formula & space group & system & theory & remark & result \\
\hline
Cu₂SiSb₂Pt₂Se₇ & C2/c, #15 & In atom occupying a Cu lattice site & ML-r²SCAN with HSE06 band edges & further charges may be stable & charge-state transition level (0/+) referenced to the VBM 0.96 eV \\
Immm Ti3B4(001) on P63/mmc Na3P(10-10) & - & - & ML-r²SCAN+rVV10 with HSE06 band edges & this method failed a lab check & E_c − E_F at the interface -0.47 eV \\